Estimates from a network trained on simulations (not simulated directly).

orthorhombic NaBF4 (space group Pnma) by ML-r²SCAN => high-frequency dielectric constant 1.9
BiSb3Se6 (space group R3m) by ML-r²SCAN => high-frequency dielectric constant 21
hexagonal MoSrSiN4 (space group P63) by ML-r²SCAN => electronic contribution to the dielectric constant from r2SCAN 5.3
orthorhombic InAlLi6F12 (space group C2221) by ML-r²SCAN => electronic contribution to the dielectric constant from r2SCAN 2.0
monoclinic Be4MgTb2BPS8 (space group C2/m) by ML-HSE06 => high-frequency dielectric constant 6.1
tetragonal Lu4Y6Ba5Te8S12 (space group I-42d) by ML-HSE06 => high-frequency dielectric constant 6.6
triclinic CuRb3O6 (space group P-1) by ML-r²SCAN and HSE06 => high-frequency dielectric constant 2.7
monoclinic Si2Sn2PoTeSe6 (space group Pc) by ML-r²SCAN and r²SCAN+rVV10 => high-frequency dielectric constant 9
tetragonal BiCd2AgO4 (space group I-42m) by ML-HSE06 => high-frequency dielectric constant 4.9
orthorhombic ZnOsSi (space group Fdd2) by ML-r²SCAN => electronic contribution to the dielectric constant from r2SCAN 21
cubic CuTiSr2O5 (space group P-43n) by ML-PBEsol+U => high-frequency dielectric constant 6.3
rhombohedral SrS2C2N2 (space group R3m) by ML-r²SCAN => electronic contribution to the dielectric constant from r2SCAN 3.1
trigonal WTiBaO6 (space group P312) by ML-r²SCAN => electronic contribution to the dielectric constant from r2SCAN 4.2
monoclinic Cd2MgTe3 (space group Cc) by ML-r²SCAN => electronic contribution to the dielectric constant from r2SCAN 6.4
MgZnGaSbN4 (space group Pc) by ML-r²SCAN => electronic contribution to the dielectric constant from r2SCAN 5.7
BaZr(AsO4)2 (space group P63mc) by ML-r²SCAN => high-frequency dielectric constant 3.1
triclinic Mg2FeV2O8 (space group P-1) by ML-HSE06 => high-frequency dielectric constant 4.0
monoclinic CaSrBa4Te2O12 (space group C2/c) by ML-r²SCAN => electronic contribution to the dielectric constant from r2SCAN 3.6
trigonal PtAs2O6F2 (space group P-3) by ML-r²SCAN and r²SCAN+rVV10 => high-frequency dielectric constant 3.6
orthorhombic Ga2SiO5 (space group Pnnm) by ML-HSE06 => high-frequency dielectric constant 2.9
Mg9Se4S2O3 (space group Immm) by ML-HSE06 => high-frequency dielectric constant 4.9
trigonal In4Sb2S9 (space group P-3c1) by ML-r²SCAN and r²SCAN+rVV10 => high-frequency dielectric constant 10
tetragonal GaMg2TlS4 (space group I-42m) by ML-HSE06 => high-frequency dielectric constant 5.2
triclinic Fe2Ga7Li35BaS32 (space group P-1) by ML-r²SCAN => high-frequency dielectric constant 4.2